{"compound": "TiMo3Ge2", "space_group": "P63/m", "method": "ML-DFT-r2SCAN", "ħω_p [eV]": 2.6}
{"compound": "Sr5AuZn4", "space_group": "P4/mmm", "method": "ML-DFT-r2SCAN", "ħω_p [eV]": 4.7}
{"compound": "Hf2Rh9Sn", "space_group": "P4/mmm", "method": "ML-DFT-r2SCAN", "ħω_p [eV]": 4.5}
{"compound": "WCuSi2", "space_group": "I4/mmm", "method": "ML-DFT-r2SCAN", "ħω_p [eV]": 4.2}
{"compound": "Ba2Mg11Si3Ag2", "space_group": "P4/nmm", "method": "ML-DFT-r2SCAN", "ħω_p [eV]": 3.2}
{"compound": "SiHg3Se4", "space_group": "Pm-3n", "method": "ML-DFT-r2SCAN", "ħω_p [eV]": 1.6}
{"compound": "Ca2AgZn3Ge4", "space_group": "P-4m2", "method": "ML-DFT-r2SCAN", "ħω_p [eV]": 4.7}
{"compound": "La2BC2", "space_group": "C2/m", "method": "ML-DFT-r2SCAN", "ħω_p [eV]": 3.3}
{"compound": "MgSn3Te4", "space_group": "Pm-3m", "method": "ML-r²SCAN+rVV10", "ħω_p [eV]": 1.2}
{"compound": "Sc6As5Te7", "space_group": "C222", "method": "ML-r²SCAN+rVV10, from the Fermi surface", "mean intraband plasma frequency [eV]": 4.2}
{"compound": "Y2ScRhAl3Sn2", "space_group": "Amm2", "method": "ML-DFT-r2SCAN", "ħω_p [eV]": 2.8}
{"compound": "SrRh2Al2", "space_group": "P4/nmm", "method": "ML-DFT-r2SCAN", "ħω_p [eV]": 3.7}
{"compound": "Ti3VSe4", "space_group": "P63/mmc", "method": "ML-r²SCAN+rVV10", "ħω_p [eV]": 1.9}
{"compound": "Ta5Pd13", "space_group": "Cmmm", "method": "ML-DFT-r2SCAN", "ħω_p [eV]": 2.9}
{"compound": "Ir2Co9Sc", "space_group": "P4/mmm", "method": "ML-DFT-r2SCAN", "ħω_p [eV]": 4.1}
{"compound": "Zr4Ga3Cu2Rh11", "space_group": "P21", "method": "ML-DFT-r2SCAN", "ħω_p [eV]": 2.6}
{"compound": "BaGa3Fe9Cu10W2", "space_group": "P4/mmm", "method": "ML-DFT-r2SCAN", "ħω_p [eV]": 3.0}
{"compound": "Ti5Mn4In", "space_group": "P4/mmm", "method": "ML-DFT-r2SCAN", "ħω_p [eV]": 3.2}
{"compound": "Bi2BPd8", "space_group": "P42/nnm", "method": "ML-DFT-r2SCAN", "ħω_p [eV]": 3.7}
{"compound": "Ce5Ga2Ge", "space_group": "I4/mcm", "method": "ML-DFT-r2SCAN", "ħω_p [eV]": 1.5}
{"compound": "Y4SrGa5", "space_group": "P4/mmm", "method": "ML-DFT-r2SCAN", "ħω_p [eV]": 3.8}
{"compound": "Ti4CoZn3", "space_group": "P4/mmm", "method": "ML-DFT-r2SCAN", "ħω_p [eV]": 2.4}
{"compound": "Th10Pt8Sn5", "space_group": "P4/mbm", "method": "ML-DFT-r2SCAN", "ħω_p [eV]": 2.4}
{"compound": "Ca2SiNiGePd", "space_group": "P-3m1", "method": "ML-DFT-r2SCAN", "ħω_p [eV]": 4.7}
{"compound": "Ca2SrAg", "space_group": "Cmcm", "method": "ML-DFT-r2SCAN", "ħω_p [eV]": 3.3}
{"compound": "LaAuAl4", "space_group": "Cmcm", "method": "ML-DFT-r2SCAN", "ħω_p [eV]": 4.0}
{"compound": "MgInPd8Pt", "space_group": "Amm2", "method": "ML-DFT-r2SCAN", "ħω_p [eV]": 4.0}
{"compound": "ZrCo", "space_group": "Pmma", "method": "ML-DFT-r2SCAN", "ħω_p [eV]": 3.6}
{"compound": "Y5Sn2Ge2", "space_group": "Cmce", "method": "ML-DFT-r2SCAN", "ħω_p [eV]": 1.8}
{"compound": "EuCu2In", "space_group": "Fm-3m", "method": "ML-DFT-r2SCAN", "ħω_p [eV]": 4.3}
{"compound": "Y2Rh3IrIn4", "space_group": "P-4m2", "method": "ML-DFT-r2SCAN", "ħω_p [eV]": 3.9}
{"compound": "Ag4Sb4Al", "space_group": "I4/mmm", "method": "ML-DFT-r2SCAN", "ħω_p [eV]": 5.2}